Estimates for ideal, clean interfaces

When Nb(110) on RhSi(110) (FeSi structure) is calculated with ML-estimated r2SCAN+rVV10 (remark: this method has passed no lab check, and failed one on pairs that react), the work of separation is 3.95 J/m².
When R-3m Bi3Se4(0001) on Cmcm VB(001) is calculated with ML-estimated r2SCAN+rVV10, the work of separation is 2.01 J/m².
We ran ML-estimated r2SCAN+rVV10 on the TiNiSn(110)/Ag₂SO₄(011) interface and found that its work of separation is 2.11 J/m².
When Fm-3m Rh(100) on Cmc21 Bi2SiO5(100) is calculated with ML-estimated r2SCAN+rVV10 (remark: this method failed a lab check: work of separation), the work of separation is 2.09 J/m².
We ran ML-estimated r2SCAN+rVV10 on the ZnO₂H₂(001)/MgTe₂(100) interface and found that its work of separation is 1.22 J/m².
We ran ML-estimated r2SCAN+rVV10 on the TiGa₃(112)/Cu₃TaTe₄(100) interface (remark: this method failed a lab check: work of separation) and found that its work of separation is 0.9 J/m².
We ran ML-estimated r2SCAN+rVV10 on a Tl(0001)/Ti-terminated Ti₅Si₃(101̄1) (Mn5Si3 type) stack (remark: this method has passed no lab check, and failed one on pairs that react) and found that its work of separation is 1.8 J/m².
We ran ML-estimated r2SCAN+rVV10 on F-43m CdTe(110) on Fm-3m CdF2(110) and found that its work of separation is 0.59 J/m².
When P42/mnm Ti2N(210) on R-3m CuAlO2(01-12) is calculated with ML-estimated r2SCAN+rVV10 (remark: this method failed a lab check: work of separation), the work of separation is 2.25 J/m².
We ran ML-estimated r2SCAN+rVV10 on the HfB₂(112̄0)/NbIr₃(100) interface and found that its work of separation is 5 J/m².
We ran ML-estimated r2SCAN+rVV10 on Fm-3m Ag(110) on P-6m2 WN(10-10) and found that its work of separation is 1.37 J/m².
We ran ML-estimated r2SCAN+rVV10 on the BaAu₂P₄(001)/Cs₂PtC₂(101̄0) interface and found that its work of separation is 0.49 J/m².
We ran ML-estimated r2SCAN+rVV10 on Fd-3m LiZn(100) on Fmmm Cs2P3(111) (remark: this method failed a lab check: work of separation) and found that its work of separation is 0.44 J/m².
When the FeAl₃Si₂(110)/RuGa₂(001) interface is calculated with ML-estimated r2SCAN+rVV10 (remark: this method failed a lab check: work of separation), the work of separation is 2.79 J/m².
When the V₂AlC(101̄0)/Re(101̄0) interface is calculated with ML-estimated r2SCAN+rVV10, the work of separation is 3.47 J/m².
We ran ML-estimated r2SCAN+rVV10 on the HoAs(100)/SiO₂(100) (P4₁2₁2) interface (remark: this method failed a lab check: work of separation) and found that its work of separation is 2.02 J/m².
We ran ML-estimated r2SCAN+rVV10 on Pm-3m YPd3(100) on Im-3m Fe(110) and found that its work of separation is 3.26 J/m².
We ran ML-estimated r2SCAN+rVV10 on the cubic CuI(110)/FeSi(100) interface and found that its work of separation is 1.17 J/m².
When the TmTl(111)/YCu₅(0001) interface is calculated with ML-estimated r2SCAN+rVV10, the work of separation is 2.76 J/m².
We ran ML-estimated r2SCAN+rVV10 on P63/mmc Dy(0001) on Pm-3m HfIr3(111) and found that its work of separation is 4.2 J/m².
When the Co₂FeAl(110)/ZrC(100) interface is calculated with ML-estimated r2SCAN+rVV10, the work of separation is 2.58 J/m².
We ran ML-estimated r2SCAN+rVV10 on the LaSeF(0001)/BaGeF₆(112̄0) interface and found that its work of separation is 0.67 J/m².
When the MgAl₂O₄(110)/LiAlGe(110) interface is calculated with ML-estimated r2SCAN+rVV10, the work of separation is 1.57 J/m².
When the AgGaTe₂(110)/MgS(100) interface is calculated with ML-estimated r2SCAN+rVV10, the work of separation is 0.23 J/m².